LiZrIrPb in F-43m, (100) surface | ML-r2SCAN | ionization potential: 3.34 eV
TiCaO3 in C2/m, (100) surface | ML-r2SCAN | ionization potential: 6.32 eV
monoclinic Rb₂SnO₄ in C2/m, monoclinic, (11-1) surface plane | ML-r2SCAN+rVV10 | ionization potential: 3.95 eV
CsGaSCl2 in P-1, (010) surface | ML-r2SCAN | ionization potential: 6.12 eV
triclinic Na₃ThNpTl₃Sb₄Se₁₂ in P-1, triclinic, (100) surface plane | ML-r2SCAN+rVV10 | ionization potential: 4.30 eV
monoclinic Mg₂(CH₂O₂N)(BO₃) in C2, monoclinic, (10-1) surface plane | ML-r2SCAN+rVV10 | ionization potential: 6.47 eV
orthorhombic RbZnSb in Pbca, orthorhombic, (100) surface plane | ML-r2SCAN | ionization potential: 1.98 eV
monoclinic TlInAu₂Se₄ in C2, monoclinic, (20-3) surface plane | ML-r2SCAN | ionization potential: 5.62 eV
monoclinic V₂CrSbO₆ in P2₁/m, monoclinic, (101) surface plane | ML-r2SCAN | ionization potential: 4.16 eV
trigonal InSiTe₃ in P-31m, trigonal, (10-12) surface plane | ML-r2SCAN | ionization potential: 5.38 eV
monoclinic CuInGe₂P₄ in P2₁/c, monoclinic, (11-2) surface plane | ML-r2SCAN | ionization potential: 5.13 eV
orthorhombic ZnSnP₂ (zinc tin phosphide) in Pca2₁, orthorhombic, (010) surface plane | ML-r2SCAN | ionization potential: 5.37 eV
K2PrSbS4 in P2/c, (100) surface | ML-r2SCAN+rVV10 (remark: 4f levels left out) | ionization potential: 4.46 eV
Ag2Sr3S4 in C2/m, (31-2) surface | ML-r2SCAN+rVV10 | ionization potential: 4.47 eV
Ca9Sb2Te6 in Cmc21, (131) surface | ML-r2SCAN+rVV10 | ionization potential: 4.07 eV
Ba2LaSbS2 in Pnma, (001) surface | ML-r2SCAN | ionization potential: 2.74 eV
rhombohedral Li₂Mo₃Se₄ in R-3, rhombohedral, (11-20) surface plane | ML-r2SCAN+rVV10 | ionization potential: 4.83 eV
rhombohedral CuSc₃O₆ in R-3, rhombohedral, (10-14) surface plane | ML-r2SCAN | ionization potential: 6.02 eV
trigonal ZrSi₂O₆ in P-31m, trigonal, (10-11) surface plane | ML-r2SCAN | ionization potential: 7.53 eV
cubic Ra₂Ge in Fm-3m, cubic, (111) surface plane | ML-r2SCAN | ionization potential: 1.86 eV
monoclinic AgCu₇Ga₈O₁₆ in C2/m, monoclinic, (001) surface plane | ML-r2SCAN | ionization potential: 4.56 eV
Fr2PdF4 in P21/c, (10-2) surface | ML-r2SCAN | ionization potential: 4.39 eV
rhombohedral Al₄C₃ (aluminum carbide) in R-3m, rhombohedral, (0001) surface plane | ML-r2SCAN | ionization potential: 4.19 eV
monoclinic Na₂Li₄MnZn₂Se₄S₂ in C2, monoclinic, (001) surface plane | ML-r2SCAN | ionization potential: 4.09 eV
trigonal GaTaO₄ (gallium tantalate) in P3₁21, trigonal, (21-30) surface plane | ML-r2SCAN | ionization potential: 7.93 eV
rhombohedral LiDyO₂ in R-3m, rhombohedral, (10-14) surface plane | ML-r2SCAN+rVV10 (remark: 4f levels left out) | ionization potential: 4.87 eV
monoclinic MgTeS₄ in P2/c, monoclinic, (001) surface plane | ML-r2SCAN | ionization potential: 5.79 eV
Mg3N2 in Pn-3m, (210) surface | ML-r2SCAN | ionization potential: 3.69 eV
Rb3Ag3As2 in R-3m, (10-11) surface | ML-r2SCAN+rVV10 | ionization potential: 2.65 eV
Hg5MgS6 in P31m, (0001) surface | ML-r2SCAN | ionization potential: 5.93 eV
Li2ScSbSe4 in P2/m, (111) surface | ML-r2SCAN+rVV10 | ionization potential: 4.91 eV
orthorhombic BiPaF₈ in Pnma, orthorhombic, (101) surface plane | ML-r2SCAN+rVV10 | ionization potential: 9.16 eV